These calculated values have been blurred a little, so none is exact

HfZrO4 [Pc], complex of the V_O defect and a single Al atom replacing Hf at nearest-neighbour separation, an ordered alloy / approximate HSE06 / complex binding energy for total charge +2: 0.83 eV
wurtzite BeO, F at a site normally held by O next to substitutional F on the O site / approximate HSE06 (remark: F_O–F_O(-3) may not be converged) / binding energy of the complex formed via F_O(-2) + F_O(-1) → F_O–F_O(-3): 1.61 eV
wurtzite GaN, Mn_Ga substitutional defect in the first coordination shell of the Sc-on-Ga substitution / approximate HSE06 / energy released by the reaction Mn_Ga(-1) + Sc_Ga(0) → Mn_Ga–Sc_Ga(-1): -0.12 eV
wurtzite ZnO [P63mc], O vacancy paired with the O vacancy / approximate HSE06 / energy gain upon v_O(0) + v_O(0) → v_O–v_O(0): -0.33 eV
silicon, single Co interstitial and B at a site normally held by Si on neighbouring sites / approximate HSE06 / binding energy (Fermi level at the valence band's top): 0.8 eV
germanium, nearest-neighbor pair of an extra, interstitial F atom and substitutional Ga on the Ge sublattice / approximate HSE06 / reaction energy gain for Ga_Ge(-1) + F_i(-1) → Ga_Ge–F_i(-2): -0.04 eV
β-Si3N4, Al on Si's site next to C on N's site / approximate HSE06 / binding energy (attraction positive) for Al_Si(-1) + C_N(0) → Al_Si–C_N(-1): -0.5 eV
wurtzite AlN [P63mc], extra N atom between lattice sites next to the Ga_Al substitutional defect / approximate HSE06 / energy lowering upon pairing, Ga_Al(0) + N_i(-3) → Ga_Al–N_i(-3): 0.3 eV